Machine-learning estimates, not calculations

cassiterite (stannic oxide), molybdenum–zinc defect pair (Mo_{Sn}–Zn_{Sn}) by ML-estimated HSE06 (remark: shallow levels aren't counted) → (+1/+2) defect level above the top of the valence band 0.08 eV
zinc-blende GaAs (F-43m), B on Ga's site next to S on As's site by estimated HSE06 → binding energy of the complex for neutral defects (energy released on pairing) -0.27 eV